Estimates, from a fitted model

Columns: ML-estimated volume per atom [Å³]; ML-estimated indentation hardness [GPa]; ML-estimated incompressibility [gigapascals]; ML-estimated thermal conductivity κ [W/(m K)]
Bi2H10S2SbI4N | 20.2, 0.89, 14.9, 0.68
C4SeCl4O2 | 19.81, 1.05, 8.3, 1.40
Nd3ZnO7 | 14.16, 7.3, 143, 2.12
BReRu | 11.27, 13.2, 341, 28.9
AlMg3P3 | 20.8, 3.82, 62, 3.69
Zn0.03Cd0.97Te | 33.1, 0.65, 41.4, 3.52
Cs5O4Y | 27.4, 1.65, 28.6, 0.85
CrBiH2C4O4 | 14.08, 3.47, 26.0, 2.19
PrSc3Bi4O12 | 14.24, 5.7, 98, 1.20
As12Ca11Zn6 | 23.6, 4.12, 54, 2.06
PrTi2Al2 | 20.3, 4.22, 79, 10.7
H5N2NiO4P6 | 13.00, 4.12, 28.1, 2.92
Sn3As2Pb2S12 | 24.5, 1.24, 24.8, 0.81
Mn3Pr2Pt9Sb7 | 20.1, 4.20, 122, 6.9
Co2RbSb2 | 23.9, 3.40, 39.8, 10.6
KRbMnF6 | 16.15, 1.39, 20.9, 1.24